Approximate values from a learned model for known or invented materials (not simulated directly):

Within ML-r2SCAN+rVV10 with HSE06 band edges, Pnma GdScO3(001) on C2/c Ta2O5(100) (remark: 4f levels left out) is found to have a valence offset (film less substrate) of 0.29 eV.

the Ba5 Cu6 Ir1 O3 Zn19(102) surface (space group P2/m) was studied in ML-r2SCAN, where its work function equals 3.10 eV.

K1 O2 Sc1 (space group R3̄m) (temperature: 300) was studied in ML-r2SCAN, where its mean lattice thermal conductivity with one isotope of each element at 300 K by the Boltzmann equation in r2SCAN equals 10.7 W/(m K).

a Ba₃Hf electrode on Al₂O₃ was studied in ML-r2SCAN (remark: a learned potential made the glass), where its unrelaxed work of separation equals 2.52 J/m².

monolayer PtS2 on Ni(100) was studied in ML-r2SCAN+rVV10, where its unrelaxed work of separation equals 2.09 J/m².

Within ML-HSE06, substitutional chromium on the gallium site (Cr_{Ga}) in Ga2 S3 (space group Cc) (remark: further charges may be stable) is found to have a transition level above valence band (0/-1) of 1.36 eV.

Within ML-r2SCAN+rVV10, the C8 Ni3 Y6(101̄) surface (space group P2/m) is found to have a work function of 3.22 eV.

tetragonal CrO₂(100)/tetragonal Co₂B(101) was studied in ML-r2SCAN+rVV10 (remark: this method failed a lab check), where its work of separation equals 2.72 J/m².

a crystalline Bi₃Au electrode on ZrO₂ was studied in ML-r2SCAN (remark: a learned potential made the glass), where its unrelaxed work of separation equals 0.29 J/m².

the Hf1 Li1 Rb1 Se3(001) surface (space group P2₁/m) was studied in ML-r2SCAN, where its surface energy equals 0.31 J/m².

Within ML-r2SCAN+rVV10 with HSE06 band edges, F-43m AlSb(110) on Fm-3m BaO(100) is found to have a valence offset (film less substrate) of 1.91 eV.

Within ML-r2SCAN, quasi-harmonic to first order, Ag1 Cl5 Li4 (space group R3̄m) is found to have a mean linear thermal expansion at 300 K by r2SCAN of 37.8 10⁻⁶/K.

the Ba4 Cu1 Hf2 N7 Ti1(010) surface (space group Cmm2) was studied in ML-r2SCAN, where its ionization potential equals 1.63 eV.

Cmc21 Si2N2O(110) on I41/amd HfSiO4(100) was studied in ML-r2SCAN+rVV10 (remark: this method failed a lab check), where its work of separation equals 1.88 J/m².

Copper vacancy diffusion in Al1 Cu2 Ga1 Te4 (space group I4̄2m) (ion charge: 1, path: the easiest) was studied in ML-HSE06 on a learned potential's paths, where its migration barrier equals 0.89 eV.

Sb–Te–Se glass (68 at.% Sb, 4 at.% Te and 28 at.% Se) was studied in ML-r2SCAN with HSE06's shift (remark: a learned potential made the glass; this method failed a lab check), where its predicted Tauc gap equals 0.38 eV.

C2 Ga2 Mo3 V1 (space group P3m1) was studied in ML-r2SCAN, where its bulk modulus equals 208 GPa.

SnSiNbOx glass (Sn:Si:Nb = 45:39:16) was studied in ML-r2SCAN (remark: a learned potential made the glass), where its static dielectric constant equals 9.7.

Al with V in solid solution (650 K) was studied in ML-r2SCAN, where its free energy of segregation to grain boundaries equals -0.22 eV.

Within ML-HSE06, substitutional nickel on the magnesium site (Ni_{Mg}) in As2 Mg2 Na1 Rb1 (space group P4mm) (remark: further charges may be stable) is found to have a transition level above valence band (+1/0) of 0.11 eV.

HfPdAgZn (space group F-43m) was studied in ML-r2SCAN, where its plasma frequency equals 5.18 eV.

Within ML-r2SCAN, Fe–Zr–B–P glass (52 at.% Fe, 9 at.% Zr, 24 at.% B and 15 at.% P) (remark: a learned potential made the glass) is found to have a density of 6.58 g/cm³.

I1 Rb2 Sb2 Tl2 (space group I4/mmm) was studied in ML-PBEsol, where its energy of formation equals -0.47 eV per atom.

Within ML-r2SCAN, Ag1 Ba1 P1 (space group P6₃/mmc) is found to have an electronic permittivity by r2SCAN of 10.9.